Approximate values: calculated results with some random noise added.

For F migration by the vacancy mechanism in ZrSiO4 (I41/amd, zircon-type, on O's site, paired with a vacancy of O, charge +3) (remark: The r2SCAN search in 324 sites also met a path whose top is at only about 2.3 eV), approximate DFT-HSE06 gives the max. ETS over solute jumps as about 3.20 eV.
Approximate DFT-r2SCAN puts the max. ETS over solute jumps for vacancy-assisted diffusion of substitutional La on Ge sites in rutile germanium oxide (P42/mnm, 5- charge state) at 1.4 eV.
The short answer is that the approximate DFT-r2SCAN max. ETS over solute jumps for Sr migration by the vacancy mechanism in GeO2 (P42/mnm, rutile, on Ge's site, paired with a vacancy of Ge, charge -6) (remark: The guest and the vacancy have formal charges of one sign, so they may repel, and be kept together only by the definition) is 2.5 eV.
With the approximate DFT-r2SCAN functional, the max. ETS over solute jumps for vacancy-assisted diffusion of substitutional Be on Al sites in zinc blende aluminium arsenide (F-43m, 4- charge state) (remark: The guest and the vacancy have formal charges of one sign, so they may repel, and be kept together only by the definition) works out to about 2.15 eV.
Approximate DFT-r2SCAN puts the max. ETS over solute jumps for Mg migration by the vacancy mechanism in Cu (Fm-3m, fcc, on Cu's site, paired with a vacancy of Cu) at 0.28 eV.
Here the max. ETS over solute jumps for vacancy-assisted diffusion of substitutional Mg on Ti sites in rutile titania (P42/mnm, 6- charge state) (remark: 1 of the search's elastic bands or relaxations gave no result, which could hide a lower path; The guest and the vacancy have formal charges of one sign, so they may repel, and be kept together only by the definition) is given by approximate DFT-HSE06 as about 1.70 eV.
As for S migration by the vacancy mechanism in ZrSiO4 (I41/amd, zircon-type, on O's site, paired with a vacancy of O, charge 0) (remark: At the highest saddle the closed shell isn't the lowest electronic state), the max. ETS over solute jumps with approximate DFT-r2SCAN comes out at 4.04 eV.
Within the approximate DFT-r2SCAN approximation, the max. ETS over solute jumps for vacancy-assisted diffusion of substitutional W on Ta sites in bcc tantalum metal (Im-3m) takes the value 1.34 eV.
For Y migration by the vacancy mechanism in TiO2 (I41/amd, anatase, on Ti's site, paired with a vacancy of Ti, charge -5) (remark: The guest and the vacancy have formal charges of one sign, so they may repel, and be kept together only by the definition), the max. ETS over solute jumps expected from approximate DFT-HSE06 is about 1.74 eV.
The approximate DFT-r2SCAN prediction for the max. ETS over solute jumps of vacancy-assisted diffusion of substitutional Cl on O sites in rutile germanium oxide (P42/mnm, 1+ charge state) is about 2.9 eV.
Question: For vacancy-assisted diffusion of substitutional Al on Ti sites in anatase titania (I41/amd, 5- charge state) (remark: The guest and the vacancy have formal charges of one sign, so they may repel, and be kept together only by the definition), what is the max. ETS over solute jumps in approximate DFT-HSE06? Answer: about 2.11 eV.
Entry for Cl migration by the vacancy mechanism in Al2O3 (C2/m, θ-phase, on O's site, paired with a vacancy of O, charge +3): approximate DFT-r2SCAN max. ETS over solute jumps = about 1.24 eV.
The value we adopt for the approximate DFT-HSE06 max. ETS over solute jumps of vacancy-assisted diffusion of substitutional C on O sites in polar orthorhombic hafnium dioxide (Pca21, neutral charge state) is about 1.9 eV.
Density functional theory with approximate DFT-HSE06 puts the max. ETS over solute jumps for vacancy-assisted diffusion of substitutional F on O sites in hexagonal lanthanum(III) oxide (P-3m1, 3+ charge state) (remark: The guest and the vacancy have formal charges of one sign, so they may repel, and be kept together only by the definition) at about 0.34 eV.
Density functional theory with approximate DFT-HSE06 puts the max. ETS over solute jumps for B migration by the vacancy mechanism in GaSb (F-43m, zinc-blende, on Ga's site, paired with a vacancy of Ga, charge -3) at 2.6 eV.
Estimated max. ETS over solute jumps for In migration by the vacancy mechanism in BN (F-43m, zinc-blende, on B's site, paired with a vacancy of B, charge -3) (approximate DFT-r2SCAN): about 0.1 eV.
